Surrogate-model predictions

1. Nb(110)/X2 oxyorthosilicate-structured Y2SiO5(001) interface: ML-predicted r2SCAN+rVV10 (remark: this method failed a lab check: a work of adhesion's change between two substrates) work of separation 1.41 J/m²
2. Fm-3m CeO2(110) on Ibam SiS2(110): ML-predicted r2SCAN+rVV10 work of separation 0.29 J/m²
3. tetragonal In(001)/hexagonal Sc5Si3(0001): ML-predicted r2SCAN+rVV10 work of separation 2.16 J/m²
4. orthorhombic HfGe2(021)/tetragonal TiH2(101): ML-predicted r2SCAN+rVV10 work of separation 1.74 J/m²
5. cubic SrTiO3(100)/cubic ScF3(110): ML-predicted r2SCAN+rVV10 work of separation 1.05 J/m²
6. Cu3Au(111)/Ga-terminated 211 MAX-structured Ti2GaC(0001) interface: ML-predicted r2SCAN+rVV10 (remark: this method has passed no lab check, and failed one on pairs that react) work of separation 2.85 J/m²
7. TaN(10-10) [P-62m]/trigonal Mg4Nb2O9(0001): ML-predicted r2SCAN+rVV10 (remark: this method failed a lab check: work of separation) work of separation 2.21 J/m²
8. tetragonal SrNb4O6(001)/rhombohedral CsGeI3(11-20): ML-predicted r2SCAN+rVV10 (remark: this method failed a lab check: work of separation) work of separation 0.66 J/m²
9. hexagonal Pt2B(0001)/cubic TlBr(110): ML-predicted r2SCAN+rVV10 (remark: this method failed a lab check: work of separation) work of separation 1.08 J/m²
10. cubic ZrW2(111)/cubic TiIr3(111): ML-predicted r2SCAN+rVV10 work of separation 5.99 J/m²
11. Y(0001)/rutile-structured SnO2(100) interface: ML-predicted r2SCAN+rVV10 (remark: this method failed a lab check: a work of adhesion's change between two substrates) work of separation 5.9 J/m²
12. Fm-3m ThSe(100) on P-6m2 InSe(0001): ML-predicted r2SCAN+rVV10 (remark: this method failed a lab check: work of separation) work of separation 0.45 J/m²